Predictions of a model fitted to DFT for known or invented materials (not first-principles results).

With ML-r²SCAN, we obtain for AuCu₆Sb in Pm-3, cubic a density of states at the Fermi energy of 0.268 per eV per atom.